Estimated by a model fitted to DFT

{"formula": "Ni2In3(01-11) [P-3m1]/TiN(100) [Fm-3m]", "xc": "surrogate r2SCAN+rVV10", "work of separation [J/m²]": 1.66}
{"formula": "LaGa2(10-12) [P6/mmm]/Ni3Se2(10-11) [R32]", "xc": "surrogate r2SCAN+rVV10", "work of separation [J/m²]": 2.45}
{"formula": "Cu2ZnSiS4(010) [Pmn2_1]/Pr2O2Se(0001) [P-3m1]", "xc": "surrogate r2SCAN+rVV10", "work of separation [J/m²]": 0.58}
{"formula": "VTc(110) [Pm-3m]/Si(110) [Fd-3m]", "xc": "surrogate r2SCAN+rVV10", "remark": "this method failed a lab check: work of separation", "work of separation [J/m²]": 4.11}